# Output of a DFT surrogate for known or invented materials

YGa7N8 (Cm), neutral N vacancy, N-rich by ML-r2SCAN => formation energy of the unrelaxed defect 3.26 eV
O2 Sb1 (I-42m) by ML-r2SCAN shifted to the HSE06 gap => refractive index at 589 nm (E ⊥ c) 2.20
Cl6 Cs2 Pb1 Yb1 (Fm-3m) by ML-r2SCAN => r2SCAN band gap without spin-orbit coupling 0.44 eV
As1 La3 Sb2 (Immm) by ML-r2SCAN+rVV10 => formation energy E_f calculated with spin–orbit coupling (SOC) -1.61 eV per atom